Fm-3m Ar(110) on Fd-3m MgAl2O4(110) was studied in ML-r2SCAN+rVV10 with HSE06 band edges, where its conduction band discontinuity ΔEc (positive if higher in the film) equals -0.19 eV. the AlSb(111)B/CaAl4O7(110) heterointerface was studied in ML-r2SCAN+rVV10 with HSE06 band edges, where its conduction band discontinuity ΔEc (positive if higher in the film) equals -0.62 eV. Within ML-r2SCAN+rVV10 with HSE06 band edges, Pnma GeS(100) on P4mm BaTiO3(210) is found to have a conduction band discontinuity ΔEc (positive if higher in the film) of 0.84 eV. Within ML-r2SCAN+rVV10 with HSE06 band edges, the InP(110)/BaMg2P2(0001) heterointerface is found to have a conduction band discontinuity ΔEc (positive if higher in the film) of -0.21 eV. the MgO(100)/CaSe(100) heterointerface was studied in ML-r2SCAN+rVV10 with HSE06 band edges, where its conduction band discontinuity ΔEc (positive if higher in the film) equals 2.16 eV. R-3m GeSb2Te4(0001) on R-3m RbTmO2(0001), fit 2 was studied in ML-r2SCAN+rVV10 with HSE06 band edges (remark: 4f levels left out), where its conduction band discontinuity ΔEc (positive if higher in the film) equals -4.53 eV. Within ML-r2SCAN+rVV10 with HSE06 band edges, Pmn21 Cu2ZnSiS4(010) on Pnma CaTiO3(001) is found to have a conduction band discontinuity ΔEc (positive if higher in the film) of 0.98 eV. Within ML-r2SCAN+rVV10 with HSE06 band edges, I4122 CdAs2(100) on Fm-3m Rb2Te(111) is found to have a conduction band discontinuity ΔEc (positive if higher in the film) of -0.92 eV. the SiS2(010)/KCl(100) heterointerface was studied in ML-r2SCAN+rVV10 with HSE06 band edges, where its conduction band discontinuity ΔEc (positive if higher in the film) equals -2.41 eV. the LaSeF(10-10)/MgB7(001) heterointerface was studied in ML-r2SCAN+rVV10 with HSE06 band edges, where its conduction band discontinuity ΔEc (positive if higher in the film) equals -0.39 eV. Within ML-r2SCAN+rVV10 with HSE06 band edges, Fm-3m SrF2(110) on R-3 SbI3(0001) is found to have a conduction band discontinuity ΔEc (positive if higher in the film) of 4.47 eV. the CdGeAs2(110)/Cs2P3(111) heterointerface was studied in ML-r2SCAN+rVV10 with HSE06 band edges, where its conduction band discontinuity ΔEc (positive if higher in the film) equals -1.12 eV. Fm-3m KCl(100) on P42/n Ag4SiO4(101) was studied in ML-r2SCAN+rVV10 with HSE06 band edges, where its conduction band discontinuity ΔEc (positive if higher in the film) equals 2.62 eV. Within ML-r2SCAN+rVV10 with HSE06 band edges, the MnTiO3(01-12)/ZnGeAs2(110) heterointerface is found to have a conduction band discontinuity ΔEc (positive if higher in the film) of 0.67 eV. Within ML-r2SCAN+rVV10 with HSE06 band edges, the MgCl2(0001)/Zn2SnO4(010) [spinel (110)] heterointerface is found to have a conduction band discontinuity ΔEc (positive if higher in the film) of 1.85 eV. Within ML-r2SCAN+rVV10 with HSE06 band edges, P63/mmc K3Bi(0001) on P-3m1 La2O3(0001) is found to have a conduction band discontinuity ΔEc (positive if higher in the film) of -1.65 eV. Within ML-r2SCAN+rVV10 with HSE06 band edges, the Ba2ZnO3(001)/Bi2SiO5(100) heterointerface is found to have a conduction band discontinuity ΔEc (positive if higher in the film) of 1.01 eV. the ZnTe(110)/Tl2O(0001) heterointerface was studied in ML-r2SCAN+rVV10 with HSE06 band edges, where its conduction band discontinuity ΔEc (positive if higher in the film) equals 0.91 eV. Within ML-r2SCAN+rVV10 with HSE06 band edges, the PrScO3(100)/hexagonal MoS2(0001) heterointerface (remark: 4f levels left out) is found to have a conduction band discontinuity ΔEc (positive if higher in the film) of 3.26 eV. the MgTe2(100)/Sr3Sn2O7(100) heterointerface was studied in ML-r2SCAN+rVV10 with HSE06 band edges, where its conduction band discontinuity ΔEc (positive if higher in the film) equals -0.26 eV. Within ML-r2SCAN+rVV10 with HSE06 band edges, the BaCu2Se2(001)/Nd2O3(01-11) heterointerface (remark: 4f levels left out) is found to have a conduction band discontinuity ΔEc (positive if higher in the film) of -1.31 eV. Within ML-r2SCAN+rVV10 with HSE06 band edges, the PbS(110)/PtAs2(110) heterointerface, coincidence cell 2 is found to have a conduction band discontinuity ΔEc (positive if higher in the film) of -0.32 eV. Within ML-r2SCAN+rVV10 with HSE06 band edges, the Na4OI2(001)/PbSe(100) heterointerface is found to have a conduction band discontinuity ΔEc (positive if higher in the film) of 2.23 eV. Within ML-r2SCAN+rVV10 with HSE06 band edges, R-3c AlF3(01-12) on Pnma SrCO3(101) is found to have a conduction band discontinuity ΔEc (positive if higher in the film) of 0.28 eV.